Machine-learning estimates (not simulated directly).

Se0.7As0.24In0.06 glass / ML-r²SCAN (remark: a learned potential made the glass) / static k value 12.1
Mg0.65Ba0.27Y0.04Sr0.04O1.02 glass / ML-r²SCAN (remark: a learned potential made the glass) / static k value 13.2
Se0.49Mg0.2Sb0.17Ag0.14 glass / ML-r²SCAN (remark: a learned potential made the glass) / static k value 18.7
amorphous Al52Co48 oxide / ML-r²SCAN (remark: a learned potential made the glass) / static k value 10.8
Al0.56Nb0.34Hf0.1O1.89 glass / ML-r²SCAN (remark: a learned potential made the glass) / static k value 14.1
Se0.55Ge0.22As0.13P0.1 glass / ML-r²SCAN (remark: a learned potential made the glass) / static k value 10.6
Ta0.96H0.04 glass (2.144 g/cc) / ML-r²SCAN (remark: a learned potential made the glass) / static k value 17.3
Ge0.55Te0.3S0.15 glass / ML-r²SCAN (remark: a learned potential made the glass) / static k value 27.8
Hf0.36Zr0.29Y0.19Al0.16O1.82 glass / ML-r²SCAN (remark: a learned potential made the glass) / static k value 19.1
amorphous Zr50Si24Sn19Al7 oxide / ML-r²SCAN (remark: a learned potential made the glass) / static k value 14.4
Bi0.63B0.31Si0.06O1.53 glass / ML-r²SCAN (remark: a learned potential made the glass) / static k value 19.7
amorphous Ge46Zr37Ti11La6 oxide / ML-r²SCAN (remark: a learned potential made the glass) / static k value 14.5
Te0.69Ti0.31O2 glass / ML-r²SCAN (remark: a learned potential made the glass) / static k value 24.1
Zn0.45In0.44W0.11O1.44 glass / ML-r²SCAN (remark: a learned potential made the glass) / static k value 16.4
amorphous Si75N14H11 at 2.283 g/cm³ / ML-r²SCAN (remark: a learned potential made the glass) / static k value 14.7
Nb0.56Si0.34Ti0.1O2.28 glass / ML-r²SCAN (remark: a learned potential made the glass) / static k value 13.2
silicon aluminum oxynitride glass (Al/(Si+Al) = 0.36, N/(N+O) = 0.33) / ML-r²SCAN (remark: a learned potential made the glass) / static k value 6.92
Ti0.46Hf0.41Nb0.13O2.06 glass / ML-r²SCAN (remark: a learned potential made the glass) / static k value 23.9
Ge0.45Se0.33Si0.22 glass / ML-r²SCAN (remark: a learned potential made the glass) / static k value 15.8
Sn0.73Ga0.22Bi0.05O1.86 glass / ML-r²SCAN (remark: a learned potential made the glass) / static k value 14.6
Si0.55In0.41Ca0.04O1.76 glass / ML-r²SCAN (remark: a learned potential made the glass) / static k value 8.5
silicon lanthanum aluminum oxynitride glass (La/(Si+La+Al) = 0.31, Al/(Si+La+Al) = 0.05, N/(N+O) = 0.44) / ML-r²SCAN (remark: a learned potential made the glass) / static k value 13.4
tantalum aluminum lanthanum oxynitride glass (Al/(Ta+Al+La) = 0.44, La/(Ta+Al+La) = 0.08, N/(N+O) = 0.5) / ML-r²SCAN (remark: a learned potential made the glass) / static k value 18.4
amorphous Al60Ti25Si15 oxide / ML-r²SCAN (remark: a learned potential made the glass) / static k value 10.7
Al0.86Sc0.07Hf0.07O1.54 glass / ML-r²SCAN (remark: a learned potential made the glass) / static k value 9.9
As0.41In0.2Se0.2Sb0.19 glass / ML-r²SCAN (remark: a learned potential made the glass) / static k value 27.9
Ti0.89Zr0.11Ox glass / ML-r²SCAN (remark: a learned potential made the glass) / static k value 31.6
amorphous Si41K31In16B12 oxide / ML-r²SCAN (remark: a learned potential made the glass) / static k value 6.74
amorphous Te42K38Ca20 oxide / ML-r²SCAN (remark: a learned potential made the glass) / static k value 11.0
tungsten yttrium oxynitride glass (Y/(W+Y) = 0.28, N/(N+O) = 0.26) / ML-r²SCAN (remark: a learned potential made the glass) / static k value 15.6
Ca0.72Ti0.13Mg0.09Ge0.06O1.19 glass / ML-r²SCAN (remark: a learned potential made the glass) / static k value 14.1
Te0.7La0.23Y0.07O1.85 glass / ML-r²SCAN (remark: a learned potential made the glass) / static k value 18.2